# Learned estimates of DFT results for possibly hypothetical materials

At the ML-HSE06 level, V2O5 [P-4m2] shows an estimated E_gap of 2.48 eV.
At the ML-HSE06 level, ordered In0.375Al0.625P [Pm] shows an estimated E_gap of 2.36 eV.
According to ML-HSE06, KHI2 [P21/m] has an estimated E_gap of 4.65 eV.
At the ML-HSE06 level, Ca3MgS4 [R-3m] shows an estimated E_gap of 3.52 eV.
According to ML-HSE06, NiPd3In2 [Cmc21] has an estimated E_gap of 0.00 eV.
According to ML-DD-r2SCANH, ScGaF6 [R-3] has an estimated E_gap of 11.26 eV.
According to ML-HSE06, KMg4(PO4)3 [Pnnm] has an estimated E_gap of 6.96 eV.
At the ML-HSE06 level, RbInGe [F-43m] shows an estimated E_gap of 0.26 eV.
At the ML-HSE06 level, La6ZrBr10 [P-1] shows an estimated E_gap of 0.42 eV.
At the ML-HSE06 level, Rb2MgFe2Cu2Cl14 [P4mm] shows an estimated E_gap of 2.19 eV.
At the ML-HSE06 level, Ba2CaSb2 [P-3m1] shows an estimated E_gap of 0.70 eV.
At the ML-HSE06 level, Al4Cu7O16 [P-1] shows an estimated E_gap of 1.39 eV.
At the ML-HSE06 level, GaRhSe3 [P21/m] shows an estimated E_gap of 1.24 eV.
At the ML-GW (G0W0 from r2SCAN) level, MgAl6SiAs8 [P-421m] shows an estimated E_gap of 2.28 eV.
According to ML-HSE06, Mn2In3GeF22 [P2/m] has an estimated E_gap of 2.38 eV.
At the ML-GW (G0W0 from HSE06) level, YRhCr3O12 [R-3] shows an estimated E_gap of 3.06 eV.
At the ML-HSE06+D3 level, Cs4Lu2O5 [Cm] shows an estimated E_gap of 3.72 eV.
At the ML-HSE06 level, K2CoCl2F4 [C2/m] shows an estimated E_gap of 2.50 eV.
According to ML-HSE06, Cd2AuAlSe4 [I-42m] has an estimated E_gap of 1.25 eV.
According to ML-HSE06, Na10O3Br4 [P2/m] has an estimated E_gap of 3.12 eV.
According to ML-HSE06, Ca2Cu5Si3 [P-6] has an estimated E_gap of 0.00 eV.
At the ML-HSE06 level, InHTe [Cm] shows an estimated E_gap of 1.86 eV.
According to ML-HSE06, CaGa2ThO6 [Pmn21] has an estimated E_gap of 5.51 eV.
At the ML-HSE06 level, HfCo4C4 [R3m] shows an estimated E_gap of 0.00 eV.